Sr₃SnO in Imma | ML-r2SCAN+rVV10 | density of states effective mass of holes 0.247 m₀